Rough figures, taken from calculations and perturbed at random

approximate HSE06 gives the 0 state of diffusing Pt interstitials in bixbyite Y2O3 a migration energy (in all three dimensions) of 2.24 eV.
approximate r2SCAN predicts that mobile interstitial Sn [+2] in quartz-type GeO2 has a rate-limiting migration barrier (along [0 0 1]) of 0.06 eV.